Formula	Space group	Theory	High-frequency dielectric constant ε∞ (r2SCAN)
Ba2Ge3P2H10	Pbam	ML-DFT (r2SCAN)	4.71